Machine-learning estimates, not calculations

Formula; Functional; Remark; Ideal work of separation [J m⁻²]
Nb4AlC3(0001)/cubic ZnS(110) interface; ML-predicted r²SCAN+rVV10; this method failed a lab check: work of separation; 2.54
Pmna PdP2O6(010) on I4/mmm Ba2ZrO4(001); ML-predicted r²SCAN+rVV10; -; 0.69
Sn(110)/Ag2SiS3(10-1) interface; ML-predicted r²SCAN+rVV10; this method failed a lab check: work of separation; 0.54
YbHg(110)/TiAl3(112) interface; ML-predicted r²SCAN+rVV10; -; 2.22
LuPd(110)/Nb4AlC3(0001) interface; ML-predicted r²SCAN+rVV10; -; 3.37
HfTe2(0001)/LaSn3(111) interface; ML-predicted r²SCAN+rVV10; -; 0.54
LaMg3(100)/Ta3AlC2(0001) interface; ML-predicted r²SCAN+rVV10; -; 2.56
P63mc CdS(0001)A on F-43m InP(111)A; ML-predicted r²SCAN+rVV10; -; 0.84
Cu2SnTe3(010)/Pd2Si(10-10) interface; ML-predicted r²SCAN+rVV10; -; 1.32
P-6m2 MoC(11-20) on P63/mmc ZrNi3(10-10); ML-predicted r²SCAN+rVV10; -; 4.47
Mo3B2(110)/orthorhombic CsPbBr3(010) interface; ML-predicted r²SCAN+rVV10; this method failed a lab check: work of separation; 1.45
K(110)/cubic La(111) interface; ML-predicted r²SCAN+rVV10; -; 0.58
ScPO4(110)/Li2O(111) interface; ML-predicted r²SCAN+rVV10; -; 0.54
Pt(111)/Cs2TeCl6(110) interface; ML-predicted r²SCAN+rVV10; this method failed a lab check: work of separation; 0.55
Au(100)/Co3O4(100) interface; ML-predicted r²SCAN+rVV10; this method failed a lab check: work of separation; 1.63
Fm-3m Co2FeAl(111) on P4/mbm Nb3B2(111); ML-predicted r²SCAN+rVV10; -; 4.66